# Neural-network predictions for materials that may not exist (not first-principles results)

When monoclinic ordered Li3Al0.5In0.5TlCl8 (Cm) is calculated with ML-HSE06+D3, the formation energy is -1.61 eV/atom. When tetragonal Zn8AgSi4 (I4/m) is calculated with ML-DFT (r2SCAN), the formation energy is 0.16 eV/atom. When Y2Ag3Sn2 (C2/m) is calculated with ML-DFT (r2SCAN), the formation energy is -0.46 eV/atom. When BaPt2Sn2 (C2/m) is calculated with ML-DFT (r2SCAN), the formation energy is -0.82 eV/atom. When monoclinic Gd7LuNb8O32 (C2) is calculated with ML-DFT (r2SCAN), the formation energy is -3.43 eV/atom. When Sc3Pt8Sn (R3m) is calculated with ML-DFT (r2SCAN), the formation energy is -0.93 eV/atom. We ran ML-DFT (PBEsol) on cubic Mg3GaO (Pm-3m) and found that its formation energy is -1.03 eV/atom. We ran ML-r²SCAN+rVV10 on Nb2I3BrCl2O2 (C2) and found that its formation energy is -1.53 eV/atom.